Task: estimate the ML-r2SCAN+rVV10 with HSE06 band edges result for Zn(0001) deposited on InTaO4(010).
Answer: n-type Schottky barrier height 1.69 eV

Q: What does ML-r2SCAN meta-GGA give for rhombohedral Tl2(CH2)3(10-14) surface (R-3c)?
A: The E_surf is 0.05 J/m².

Task: estimate the ML-HSE06 hybrid DFT result for triclinic Ca4MnInGa3N8 (P-1).
Answer: estimated VBM–CBM gap 1.83 eV

Task: estimate the ML-r2SCAN, quasi-harmonic to first order result for monoclinic Sc2Cr3Co5Se10 (P21/c).
Answer: αV/3 at 300 K (r2SCAN) 12.9 ×10⁻⁶ K⁻¹